Surrogate-model predictions

P-3m1 Ag2F(01-11) on I41/a CaZnF4(112) by ML-predicted r2SCAN+rVV10 (remark: this method failed a lab check: work of separation) -> ideal work of separation (W_sep) 0.73 J m-2
Be(0001)/Ta2O5(100) by ML-predicted r2SCAN+rVV10 (remark: this method failed a lab check: a work of adhesion's change between two substrates) -> separation work 0.81 J m-2
Ag3Sn(021) deposited on TaN(10-11) [P-6m2] by ML-predicted r2SCAN+rVV10 -> ideal work of separation (W_sep) 2.72 J m-2
tetragonal MoO2(100) deposited on TiAl(101) by ML-predicted r2SCAN+rVV10 -> ideal work of separation (W_sep) 3.46 J m-2
Mo(100) deposited on Ga4GeO8(001) by ML-predicted r2SCAN+rVV10 (remark: this method failed a lab check: work of separation) -> ideal work of separation (W_sep) 2.87 J m-2
TmIn3(100) deposited on NbC(100) by ML-predicted r2SCAN+rVV10 -> ideal work of separation (W_sep) 2.17 J m-2
Be(0001) deposited on GaP(111)A by ML-predicted r2SCAN+rVV10 (remark: this method failed a lab check: work of separation) -> ideal work of separation (W_sep) 1.39 J m-2
Nb3S4(11-20) deposited on SrPd5(10-10) by ML-predicted r2SCAN+rVV10 -> ideal work of separation (W_sep) 1.88 J m-2
Imma BaAg2(011) on Fm-3m NaBr(110) by ML-predicted r2SCAN+rVV10 (remark: this method failed a lab check: work of separation) -> ideal work of separation (W_sep) 0.62 J m-2
VN(100) deposited on ThP(100) by ML-predicted r2SCAN+rVV10 -> ideal work of separation (W_sep) 1.43 J m-2
Nb(110) deposited on Y2BiO2(001) by ML-predicted r2SCAN+rVV10 -> ideal work of separation (W_sep) 2.95 J m-2
P4/mmm MnAl(001) on Cmcm LaRh(111) by ML-predicted r2SCAN+rVV10 -> ideal work of separation (W_sep) 2.58 J m-2
MoB(001) deposited on ZrRu(110) by ML-predicted r2SCAN+rVV10 -> ideal work of separation (W_sep) 4.69 J m-2
V6C5(0001) deposited on In(101) by ML-predicted r2SCAN+rVV10 -> ideal work of separation (W_sep) 2.2 J m-2
Nb(110) deposited on NbSb2(10-1) by ML-predicted r2SCAN+rVV10 -> ideal work of separation (W_sep) 2.5 J m-2
YbPd(110) deposited on CuAl2(110) by ML-predicted r2SCAN+rVV10 -> ideal work of separation (W_sep) 2.46 J m-2
Gd2BiO2(101) deposited on ScPt(111) by ML-predicted r2SCAN+rVV10 -> ideal work of separation (W_sep) 2.03 J m-2
Nb3Si2(100) deposited on Cu2HgSiSe4(110) by ML-predicted r2SCAN+rVV10 (remark: this method failed a lab check: work of separation) -> ideal work of separation (W_sep) 2.32 J m-2
LiZn(110) deposited on SrCl2(111) by ML-predicted r2SCAN+rVV10 (remark: this method failed a lab check: work of separation) -> ideal work of separation (W_sep) 0.34 J m-2
R-3m Bi2Te2Se(0001) on P-3m1 La2O3(0001) by ML-predicted r2SCAN+rVV10 -> ideal work of separation (W_sep) 0.32 J m-2
cubic C(100) deposited on Sb2Te3(0001) by ML-predicted r2SCAN+rVV10 -> ideal work of separation (W_sep) 0.59 J m-2
P6422 TaSi2(0001) on I4/mcm Hf2Ge(112) by ML-predicted r2SCAN+rVV10 -> ideal work of separation (W_sep) 3.64 J m-2
Ti8C5(0001) deposited on Ni3Sn4(100) by ML-predicted r2SCAN+rVV10 -> ideal work of separation (W_sep) 3.8 J m-2
P-6m2 TaN(11-20) on Im-3m Cs(111) by ML-predicted r2SCAN+rVV10 -> ideal work of separation (W_sep) 0.82 J m-2